Estimated by a model fitted to DFT

| Formula | System | Method | Remark | Result |
|---|---|---|---|---|
| Si | interstitial vanadium diffusion, q = +1 | surrogate HSE06 | - | migration barrier 1.22 eV |
| 4H-SiC | nearest-neighbor pair of a Ni_i interstitial and O replacing a C atom | ML-predicted HSE06 | - | binding energy for E_F pinned at mid-gap 0.66 eV |
| polar orthorhombic HfO2 | single N interstitial next to one As atom in place of a host O atom | estimated HSE06 | shallow levels aren't counted | transition level above valence band (0/-2) 3.22 eV |
| hafnon, HfSiO4 | diffusing C interstitials in the 0 charge state | ML-predicted r2SCAN | - | energy barrier for diffusion (excluding formation) 1.62 eV |